Estimates, from a fitted model

Columns: ML-estimated band gap [electron volts]; ML-estimated Debye temperature Θ_D [K]; ML-estimated elastic modulus [gigapascals]
RbTiHO3: 3.8, 347, 66
Sr0.1Ca0.9FeSi2O6: 3.3, 558, 144
BaCu2Ge0.47Sn0.53S4: 2.2, 288, 69
Eu2Se3O12: 3.2, 283, 64
BaGeHgS4: 3.1, 200, 43.3
Sc6Zn6Ag2S19Sb2: 1.8, 300, 78
ZnSb2WO7: 3.3, 295, 85
Sb0.873P0.097Bi0.95S3.08: 1.4, 196, 41.2
NaCaSb: 1.4, 267, 53
CdZn4SSe4: 2.5, 257, 70
K1.98Cs0.02ReH9: 5.7, 257, 21.9
Cs5Dy3O: 0.77, 86.5, 10.5
Al1.71Ga0.29O3: 8.0, 903, 368
HgSe0.1S0.9: 1.2, 152, 39.3
SrLu2NiO5: 2.4, 366, 194
NaYSe2 [R-3m, No. 166]: 3.2, 267, 65
NaAlS2: 4.3, 315, 39.6
Cs2Ag4S3: 1.5, 160, 32.4
EuCdSnS4: 2.2, 223, 50.1
Pb3P1.84As0.16S8: 2.4, 187, 34.5
Sn0.9Co0.1S2: 1.8, 244, 54
SiSe0.6S1.4 [P6_3/mmc, No. 194]: 3.0, 196, 21.7
Eu4SiO8: 3.2, 388, 158
SbPPt: 0.27, 364, 230
AgAs2 [P2_1/c, No. 14]: 0.75, 214, 63
EuGd2Se4: 1.6, 218, 74
AgMnP: 0.64, 288, 104
K2Nb2SiS4O16: 3.6, 340, 52
K6FeCl8: 3.5, 225, 24.1
In8Se2.9Te12.1: 1.0, 159, 33.3
SrYAg0.7Cu0.3Se3: 2.1, 230, 68
Rh0.98Mo0.02FeO3: 1.3, 495, 212